Machine-learning estimates, not calculations

Formula  Functional  Remark  Result
film of WTe2 (001) on FeSe2 (010)  estimated r²SCAN+rVV10  this method failed a lab check: work of separation  work of interfacial separation 0.33 J/m^2
Pm-3m YZn(100) on I4/mmm Pt2Si(100)  estimated r²SCAN+rVV10  -  work of interfacial separation 3.61 J/m^2
film of TaNi3 (001) on YSi (001)  estimated r²SCAN+rVV10  -  work of interfacial separation 3.31 J/m^2
film of YMg (111) on RuTe2 (111)  estimated r²SCAN+rVV10  this method failed a lab check: work of separation  work of interfacial separation 3.37 J/m^2
film of Ti5Se4 (100) on TbMg (111)  estimated r²SCAN+rVV10  -  work of interfacial separation 1.71 J/m^2
film of Cu3Al (100) on SrSb2O6 (10-11)  estimated r²SCAN+rVV10  this method failed a lab check: work of separation  work of interfacial separation 1.8 J/m^2
film of SrMg (110) on Pd (100)  estimated r²SCAN+rVV10  -  work of interfacial separation 3.22 J/m^2
film of Na2Te (111) on Sn2S3 (001)  estimated r²SCAN+rVV10  -  work of interfacial separation 0.3 J/m^2
film of Bi2Al4O9 (010) on SiGe (110)  estimated r²SCAN+rVV10  -  work of interfacial separation 0.91 J/m^2
film of CuRhO2 (01-12) on Ba2PdF6 (100)  estimated r²SCAN+rVV10  -  work of interfacial separation 1.36 J/m^2
film of hexagonal Co (0001) on SrSn (001)  estimated r²SCAN+rVV10  -  work of interfacial separation 1.86 J/m^2
film of Cu2CdSnS4 (001) on Co3O4 (100)  estimated r²SCAN+rVV10  -  work of interfacial separation 1.55 J/m^2
film of Re (0001) on SrSi6N8 (100)  estimated r²SCAN+rVV10  this method failed a lab check: work of separation  work of interfacial separation 2.73 J/m^2
CoAl(110) on PdSi(011) (MnP structure)  estimated r²SCAN+rVV10  this method has passed no lab check, and failed one on pairs that react  work of separation (WoS) 2.99 J/m^2
film of TiAlN2 (110) [rock salt (100)] on FeNi (101)  estimated r²SCAN+rVV10  -  work of interfacial separation 2.65 J/m^2
I4/mmm Ba2ZrS4(001) on Fm-3m RbBr(110)  estimated r²SCAN+rVV10  -  work of interfacial separation 0.34 J/m^2
film of YB2 (11-20) on Ba2Nb5O9 (001)  estimated r²SCAN+rVV10  -  work of interfacial separation 1.84 J/m^2
film of HoTe (100) on Cs (110)  estimated r²SCAN+rVV10  -  work of interfacial separation 0.42 J/m^2
film of Pd3Sn (110) on ThGe (100)  estimated r²SCAN+rVV10  -  work of interfacial separation 2.87 J/m^2
film of Ga2AsP (112) [zincblende (110)] on GdScO3 (100)  estimated r²SCAN+rVV10  -  work of interfacial separation 1.46 J/m^2
film of TaMoN (001) on BaO (100)  estimated r²SCAN+rVV10  this method failed a lab check: work of separation  work of interfacial separation 0.96 J/m^2
film of NiSb (0001) on RbLaS2 (0001)  estimated r²SCAN+rVV10  this method failed a lab check: work of separation  work of interfacial separation 0.25 J/m^2
cubic perovskite-structured SrVO3 (110) with a Sr (001) overlayer  estimated r²SCAN+rVV10  this method has passed no lab check, and failed one on pairs that react  work of separation (WoS) 1.61 J/m^2
film of WC (10-10) on ScNiBi (110)  estimated r²SCAN+rVV10  this method failed a lab check: work of separation  work of interfacial separation 2.85 J/m^2